Q: What does ML-r2SCAN+rVV10 give for 39.8MgO·36SiO2·14.3Al2O3·9.9P2O5 glass (remark: a learned potential made the glass)?
A: The formation energy per atom is -3.0 eV/atom.

Q: What does ML-r2SCAN+rVV10 give for 47SiO2·40HfO2·13TiO2 glass (remark: a learned potential made the glass)?
A: The formation energy per atom is -3.3 eV/atom.

Q: What does ML-r²SCAN give for amorphous Zr63B29Ti8 (remark: a learned potential made the glass)?
A: The formation energy per atom is -0.2 eV/atom.

Task: estimate the ML-r2SCAN+rVV10 result for amorphous In40Zn35Al25 oxide (remark: a learned potential made the glass).
Answer: formation energy per atom -2.1 eV/atom

Task: estimate the ML-r2SCAN+rVV10 result for 96.4SiO2·3.6Li2O glass (remark: a learned potential made the glass).
Answer: formation energy per atom -3.0 eV/atom

Task: estimate the ML-r2SCAN+rVV10 result for 52.2SiO2·20.7BaO·18.5TiO2·8.7La2O3 glass (remark: a learned potential made the glass).
Answer: formation energy per atom -3.3 eV/atom

Q: What does ML-r2SCAN+rVV10 give for amorphous Sc75Zn16Ca9 oxide (remark: a learned potential made the glass)?
A: The formation energy per atom is -3.4 eV/atom.

Task: estimate the ML-r2SCAN+rVV10 result for 91Ta2O5·9La2O3 glass (remark: a learned potential made the glass).
Answer: formation energy per atom -3.1 eV/atom

Task: estimate the ML-r2SCAN+rVV10 result for Ge54Te20Se26 glass (remark: a learned potential made the glass).
Answer: formation energy per atom 0.0 eV/atom

Task: estimate the ML-r2SCAN+rVV10 result for 69.5HfO2·22B2O3·8.5ZrO2 glass (remark: a learned potential made the glass).
Answer: formation energy per atom -3.3 eV/atom

Task: estimate the ML-r²SCAN result for non-crystalline Mo54Cu46 (remark: a learned potential made the glass).
Answer: formation energy per atom 0.3 eV/atom

Q: What does ML-r2SCAN+rVV10 give for 84.9SnO2·11.7In2O3·3.4TeO2 glass (remark: a learned potential made the glass)?
A: The formation energy per atom is -1.7 eV/atom.

Task: estimate the ML-r2SCAN+rVV10 result for 63.8SnO2·18.4SiO2·8.1Al2O3·9.7WO3 glass (remark: a learned potential made the glass).
Answer: formation energy per atom -2.1 eV/atom

Task: estimate the ML-r2SCAN+rVV10 result for Si0.87B0.07Ta0.06O1.378N0.412 glass (remark: a learned potential made the glass).
Answer: formation energy per atom -2.4 eV/atom

Task: estimate the ML-r²SCAN result for non-crystalline Co79Hf12Al9 (remark: a learned potential made the glass).
Answer: formation energy per atom -0.1 eV/atom

Task: estimate the ML-r2SCAN+rVV10 result for 57HfO2·35ZrO2·8GeO2 glass (remark: a learned potential made the glass).
Answer: formation energy per atom -3.6 eV/atom

Task: estimate the ML-r2SCAN+rVV10 result for amorphous B62Al33Hf5 oxide (remark: a learned potential made the glass).
Answer: formation energy per atom -2.8 eV/atom

Task: estimate the ML-r2SCAN+rVV10 result for B10Se90 glass (remark: a learned potential made the glass).
Answer: formation energy per atom 0.0 eV/atom

Task: estimate the ML-r2SCAN+rVV10 result for 37Ta2O5·42.5SiO2·20.5La2O3 glass (remark: a learned potential made the glass).
Answer: formation energy per atom -3.2 eV/atom

Q: What does ML-r2SCAN+rVV10 give for 91Nb2O5·9Sc2O3 glass (remark: a learned potential made the glass)?
A: The formation energy per atom is -2.9 eV/atom.

Task: estimate the ML-r2SCAN+rVV10 result for amorphous Y48Zr27Ti25 oxide (remark: a learned potential made the glass).
Answer: formation energy per atom -3.7 eV/atom

Q: What does ML-r²SCAN give for amorphous S65Ni16Y10Zr9 (remark: a learned potential made the glass)?
A: The formation energy per atom is -1.0 eV/atom.

Q: What does ML-r2SCAN+rVV10 give for 72.2SnO2·24.7ZrO2·3.1Ga2O3 glass (remark: a learned potential made the glass)?
A: The formation energy per atom is -2.2 eV/atom.

Task: estimate the ML-r2SCAN+rVV10 result for amorphous Ca47Si43W10 oxide (remark: a learned potential made the glass).
Answer: formation energy per atom -3.1 eV/atom

Task: estimate the ML-r2SCAN+rVV10 result for amorphous Zr82La18 oxide (remark: a learned potential made the glass).
Answer: formation energy per atom -3.7 eV/atom

Task: estimate the ML-r2SCAN+rVV10 result for 73.2HfO2·9.3Al2O3·17.5TiO2 glass (remark: a learned potential made the glass).
Answer: formation energy per atom -3.6 eV/atom

Task: estimate the ML-r2SCAN+rVV10 result for Ge7As22S71 glass (remark: a learned potential made the glass).
Answer: formation energy per atom -0.1 eV/atom

Task: estimate the ML-r2SCAN+rVV10 result for Ag6Sb39Te55 glass (remark: a learned potential made the glass).
Answer: formation energy per atom 0.0 eV/atom

Task: estimate the ML-r²SCAN result for amorphous Al76W17Y7 (remark: a learned potential made the glass).
Answer: formation energy per atom 0.0 eV/atom

Q: What does ML-r2SCAN+rVV10 give for amorphous Si69B31 oxynitride with 31% N (remark: a learned potential made the glass)?
A: The formation energy per atom is -2.2 eV/atom.

Task: estimate the ML-r2SCAN+rVV10 result for Mg18Ge31Se51 glass (remark: a learned potential made the glass).
Answer: formation energy per atom -0.5 eV/atom

Task: estimate the ML-r2SCAN+rVV10 result for Al15Te85 glass (remark: a learned potential made the glass).
Answer: formation energy per atom -0.1 eV/atom